| formula | space group | system | method | remark | result |
|---|---|---|---|---|---|
| BaTi2O5 | Pnma | Ta on Ti's site | ML-r²SCAN with HSE06 band edges | further charges may be stable | acceptor ionization energy (1−/0) 4.5 eV |
| MnN2O2S2 | #12 | - | ML-r²SCAN | - | estimated band gap 1.9 eV |
| Ta3Mn electrode on a-ZrO2 | - | - | ML-r²SCAN | a learned potential made the glass; this method failed a lab check | WF_eff 4.0 eV |
| hexagonal Pm(0001)/cubic SrO(100) junction | - | - | ML-r²SCAN+rVV10 | this method failed a lab check | ideal work of separation 0.9 J m⁻² |
| β-In0.25Ga1.75O3/β-Al0.75In0.5Ga0.75O3 on β-Lu2O3(001) | - | - | an ML model of a dielectric-dependent hybrid + spin-orbit coupling | this method failed a lab check | valence-band edge of the first layer above that of the second layer 0.0 eV |
| monolayer MoSi2N4 on VS2 | - | - | ML-r²SCAN+rVV10 with HSE06 band edges | this method failed a lab check | n-type Schottky barrier height 1.9 eV |
| B1 KI(110)/tetragonal MgF2(110) junction | - | - | ML-r²SCAN+rVV10 | this method failed a lab check | ideal work of separation 0.4 J m⁻² |
| glassy hafnium silicon oxynitride (Hf0.64Si0.36O1.53N0.313) | - | - | ML-r²SCAN with HSE06's shift | a learned potential made the glass; this method failed a lab check | estimated Tauc gap 4.5 eV |
| CaPt4AgSn2 | R-3m | - | ML-r²SCAN | - | Drude plasma energy ħΩ_p 5.5 eV |
| CaNiPt6(111) surface | #225 | - | ML-r²SCAN | - | vacuum work function 4.3 eV |
| Ba2SnZn(10-1) surface | #11 | - | an ML model of the study of adsorption in HSE06+D4 (starting from r²SCAN's structures) | - | energy of adsorption of hydrogen from D4-corrected HSE06 -0.4 eV |
| interface between Co(0001) and W2C(101) | - | - | ML-r²SCAN+rVV10 | this method failed a lab check | ideal work of separation 4.2 J m⁻² |